- Nb$_{2}$CS$_{2}$–ML TiS$_{3}$ interface: ML-r²SCAN+rVV10 with HSE06 band edges (remark: this method failed a lab check) Schottky barrier Φ$_{n}$ 0.84 eV
- (113) CuY$_{4}$Be surface (space group No. 129): ML-RPBE adsorption energy of OH calculated with the RPBE functional -2.39 eV